A fitted model's guesses for materials that may not exist:

ML-HSE06 run on SnFeY3Ge3Sb4O24 [P312] finished: electronic permittivity = 3.7